# Neural-network predictions for real and hypothetical materials (not simulated directly)

Calculations on Rb3KRu2O8 (P-3m1) with ML-HSE06 yield an estimated Eg of 2.7 eV.
With ML-HSE06, we obtain for PuNpBi2Au2 (Pm) an estimated Eg of 0.0 eV.
Calculations on NaCdBO3 (#174) with ML-HSE06 yield an estimated Eg of 3.6 eV.
Calculations on As2TeS2 (#34) with ML-HSE06+D3 yield an estimated Eg of 1.6 eV.
With ML-HSE06, we obtain for Ba3Fe2O6 (#148) an estimated Eg of 3.9 eV.
With ML-HSE06, we obtain for Ag2Te2Se (#166) an estimated Eg of 0.0 eV.
With ML-GW (G0W0@HSE06), we obtain for Cs6Mg3Si2Ge13 (#61) an estimated Eg of 1.8 eV.
With ML-HSE06, we obtain for Mn2SiTeF6 (#5) an estimated Eg of 3.3 eV.
Calculations on Sb3Th4PaO15 (#160) with ML-HSE06 yield an estimated Eg of 3.4 eV.
Calculations on RaAg2SiSe4 (#23) with an ML model of an optimally tuned hybrid with spin-orbit coupling yield an estimated Eg of 1.8 eV.
Calculations on AgCuB2Se4 (#17) with ML-HSE06 yield an estimated Eg of 2.5 eV.
With ML-HSE06, we obtain for Tl3Ba2USe6 (#12) an estimated Eg of 1.8 eV.
With ML-GW (G0W0@HSE06), we obtain for AgCd2InSe2S2 (#8) an estimated Eg of 1.3 eV.
With ML-HSE06, we obtain for Ce4MnVO8 (#227) an estimated Eg of 1.4 eV.
Calculations on RbOGeP (#57) with ML-HSE06 yield an estimated Eg of 3.0 eV.
Calculations on LaBe2NbN4 (#121) with ML-HSE06 yield an estimated Eg of 3.1 eV.
With ML-HSE06, we obtain for AcInO3 (#62) an estimated Eg of 4.0 eV.
Calculations on Na3Ge3SbTi2O14 (#150) with ML-DD-r2SCANH with spin-orbit coupling yield an estimated Eg of 6.2 eV.
Calculations on NH4V(HPO3)2 (#2) with ML-HSE06 yield an estimated Eg of 3.4 eV.
With ML-HSE06, we obtain for FrCs2As3O9 (#47) an estimated Eg of 5.1 eV.
With ML-HSE06, we obtain for SrNi2S2O2 (I222) an estimated Eg of 0.8 eV.
Calculations on Cu2CoSiTe4 (#121) with ML-HSE06 yield an estimated Eg of 1.1 eV.
Calculations on RbMnNpO6 (C2/m) with ML-HSE06+D3 yield an estimated Eg of 2.8 eV.
Calculations on KNiInF6 (P-1) with ML-HSE06 yield an estimated Eg of 5.3 eV.